According to ML-r2SCAN meta-GGA, Ba2PbSi3O9 (P-1) has an energy offset between the first and second valence bands of 0.004 eV.